In place of calculations or measurements, all entries below give a machine-learned model's estimate of what the named method would yield. Some random noise has been added.

Turning to Bi substituting for Si at the PtGe2 (CaCl2 type)/Si(001) interface (remark: an idealized interface), the ML-estimated DFT (r2SCAN) interfacial segregation energy (energy at the preferred interface site, taking the semiconductor interior as zero) amounts to -1.2 eV.
[ML-estimated DFT (r2SCAN)] The interface segregation energy (referenced to the dopant inside the semiconductor, negative if the best interface site attracts it) for the S-on-Si substitution where RuO2 (rutile type) meets Si(001) (remark: an idealized interface) is -2.57 eV.
The entry for the B_Si substitutional defect at the interface that SiGe(001) forms with Sr5Si3 (remark: an idealized interface) records the ML-estimated DFT (r2SCAN) segregation energy as -0.5 eV.
The predicted interstitial trapping energy (energy before capture minus energy after, neutral charge states throughout) for an interstitial Nb atom bound to the vacancy-dopant cluster Ge4V in diamond cubic Si (Fd-3m), using ML-estimated hybrid DFT (HSE06), is about 2.7 eV.
We consider a complex of a Pt substitutional on Ga and a Cl substitutional on As in CuAu-type InGaAs₂ (long-range-ordered alloy), for which the ML-estimated hybrid DFT (HSE06) pairing energy (neutral pair from neutral constituents, > 0 is attractive) is 0.4 eV.
Within the ML-estimated hybrid DFT (HSE06) approximation, the binding energy Eb for neutral defects (energy cost of separating the pair) for a vacancy–Bi defect pair (VZn–BiZn) in cubic ZnS takes the value 4.0 eV.
The segregation energy (negative when the best interface site is more stable than a site inside the semiconductor) obtained with ML-estimated DFT (r2SCAN) for substitutional Be at the interface that SiGe(001) forms with ReSi (remark: an idealized interface) is -1.0 eV.
For a system consisting of the Ba_Sn–Fe_i pair in α-tin monoxide (P4/nmm), the ML-estimated hybrid DFT (HSE06) binding energy E_b (neutral defects, energy cost of separating the pair) is 1.19 eV.
The ML-estimated DFT (r2SCAN) functional places the segregation energy (final minus initial energy as the dopant leaves the semiconductor interior for the best interface site) for P occupying one Si site at the interface of SiGe(110) with an overlayer of VGe2 (CrSi2 type) (remark: an idealized interface) at -1.1 eV.
